Estimates, from a fitted model

# ML-estimated Poisson's ratio σ; ML-estimated coefficient of linear thermal expansion [10⁻⁶/K]; ML-estimated thermal conductivity [W/(m K)]
Zr1.39Ni2Sn1.61 = 0.29 11 11.2
Sc3Ge5 = 0.24 15 16.7
SmSeF = 0.28 12 3.13
PrNbLu2O7 (space group Cmcm) = 0.26 9 0.89
Nd2W2O7 = 0.30 7.8 3.29
Nd4Si2S3O7 = 0.28 9 2.46
HgI0.8Br0.2 = 0.32 56 0.383
Fe2Ge = 0.34 15 9.1
LaNi2P0.4Ge1.6 = 0.32 13 14.8
YbSi2Ni2 = 0.30 12 27.4
Ba0.42Ni4Sb5.5Sn6.5 (space group Im-3, no. 204) = 0.27 14 21.8
OAu2 = 0.46 2.4 3.76